Estimated by a model fitted to DFT

At the ML-estimated r²SCAN+rVV10 level, Pm-3m HfRu(110) on Pmmn Ag3Sn(021) shows a W_sep of 2.8 J m-2.